## PdSn/AlAs(001)
ML-r2SCAN with HSE06 band edges results
remark: this method failed a lab check
Schottky barrier to the conduction band: 0.94 eV

## MgSnF6 (magnesium hexafluorostannate) (P-31c, trigonal)
ML-r2SCAN+rVV10 results
valence-band hole effective mass: 14.2 m₀

## Al–Zr–O–N glass (33.5 at.% Al, 7.4 at.% Zr, 47.3 at.% O and 11.8 at.% N)
ML-r2SCAN results
remark: a learned potential made the glass
static relative permittivity: 11.8

## Ga7BSe20 (Cm, monoclinic), diffusion of interstitial Se, path: the easiest
ML-HSE06 on a learned potential's paths results
diffusion barrier: 0.53 eV

## MgNb2Au2 (P4/mbm, tetragonal)
ML-r2SCAN results
Drude plasma frequency: 3.37 eV

## Zn29NiSe24S6 (C2, monoclinic)
ML-HSEsol results
predicted E_g: 1.93 eV

## In0.5625Al0.3125Ga0.125As/GaP, pseudomorphic on GaAs(001)
ML-HSE06+SOC results
remark: this method failed a lab check
conduction-band offset (second layer minus the first layer): 0.15 eV

## LaHO (Pnma), (100) surface
ML-r2SCAN results
IP: 5.32 eV

## CoAlF6 (P-1, triclinic)
ML-r2SCAN+U and HSE06 results
electronic dielectric constant: 2.37

## Ta-terminated Ta2N(10−11) covered by Ca(111)
ML-r2SCAN+rVV10 results
remark: this method failed a lab check
work of interfacial separation per unit area: 2.51 J m-2

## LaRh2Ga (Pmmn)
ML-r2SCAN results
formation enthalpy: -0.79 eV per atom

## Mg2GaTaO6 (R3, rhombohedral)
ML-HSE06 results
formation enthalpy: -2.66 eV per atom

## Zr2Al3Ag (P4mm, tetragonal)
ML-r2SCAN results
Drude plasma frequency: 3.49 eV

## HfN(100)/WSi2N4 monolayer junction
ML-r2SCAN+rVV10 results
unrelaxed work of adhesion: 0.70 J m-2

## Sc3CuN (Cmcm, orthorhombic)
ML-PBEsol results
bulk resistivity at room temperature: 95 micro-ohm cm

## In2TeSe4 (I4/m, tetragonal), T = 300 K
ML-r2SCAN+rVV10 results
κ_L (isotopically pure): 3.22 W/m-K

## AlAs0.27O1.09/Si insulator-semiconductor interface
ML-r2SCAN with hybrid band edges results
remark: a learned potential made the glass; this method failed a lab check
electron injection barrier: 1.25 eV

## TaC(100)/PtS2 monolayer junction
ML-r2SCAN+rVV10 with HSE06 band edges results
remark: this method failed a lab check
Schottky barrier to the conduction band: 0.75 eV

## DyNi4Au (210) (F-43m, cubic)
ML-r2SCAN results
surface energy γ: 1.97 J m-2

## Al–Hf–Zr–O–N glass (20.9 at.% Al, 10.6 at.% Hf, 6.5 at.% Zr, 55.2 at.% O and 6.8 at.% N)
ML-r2SCAN with HSE06's shift results
remark: a learned potential made the glass; this method failed a lab check
predicted optical band gap (Tauc): 4.53 eV

## Na2Ra3O4 (C2/m, monoclinic)
ML-r2SCAN results
effective mass of electrons: 0.44 m₀

## Ni2TiO4 (P4122), Ti vacancy
ML-r2SCAN with HSE06 band edges results
remark: further charges may be stable
(+/0) thermodynamic transition level above the valence band edge: 0.69 eV

## Al–Si–Y–O glass (21.4 at.% Al, 12 at.% Si, 4.1 at.% Y and 62.4 at.% O)
ML-HSE06 results
remark: a learned potential made the glass
predicted energy gap including band tails: 5.56 eV

## La–Si–Ti–O–N glass (31.4 at.% La, 9.8 at.% Si, 1.3 at.% Ti, 34.6 at.% O and 23 at.% N)
ML-HSE06 results
remark: a learned potential made the glass
predicted energy gap including band tails: 3.42 eV